# Estimates from a network trained on simulations for possibly hypothetical materials (not simulated directly)

With ML-r²SCAN, we obtain for Fe3Pt4Sc2 (No. 71) a spin polarization P at the Fermi energy of -41 %.
Calculations on Zr2Sc2B3 (C2/m) with ML-r²SCAN yield a max. plasma freq. of 3.38 eV.
With ML-r²SCAN+rVV10, we obtain for gold (111)/Rb2PtS2 (001) a shortest interfacial contact distance of 3.36 Å.
With ML-r²SCAN shifted to the HSE06 gap, we obtain for Ge12K4O30SnTi (No. 2) a direct absorption coefficient at 589 nm of 0.0 per μm.
With ML-r²SCAN, we obtain for Ba3GaN4Ti (No. 5) a volume per atom of 20.2 Å3/atom.
With ML-r²SCAN, we obtain for ordered LiAl0.5In0.5PH (No. 156) an E_coh of 3.02 eV/atom.
With ML-r²SCAN shifted to the HSE06 gap, we obtain for ordered Ga0.5Al0.5Sb (No. 160) a direct absorption onset at α = 10 μm⁻¹ of 2.30 eV.
Calculations on BeMnO6Rh2 (No. 141) with ML-HSE yield a maximum local moment m_max of 3.28 μ_B.
With ML-r²SCAN, we obtain for F3Nb2V3 (No. 166) an optical reflectivity R at 450 nm of 48.2 %.
With ML-r²SCAN, we obtain for Bi2P2Pt7Zn (No. 164) (remark: probably metallic, and in good metals electrons carry most of the heat) a minimum lattice contribution to the thermal conductivity of 0.565 W/(m K).
With ML-r²SCAN, we obtain for Hf3Pd4Sr (No. 123) an imaginary part of the dielectric constant due to interband transitions at 1.25 eV of 18.5.
With ML-HSE, we obtain for Ga3Se4 (No. 58) a sub-gap reflectivity R of 0.199.